Estimates from a network trained on simulations for real and hypothetical materials (not simulated directly):

When tetragonal ZnCu5Cr2 [I4/mmm] is calculated with ML-r²SCAN, the ε′(633 nm) is -5.6.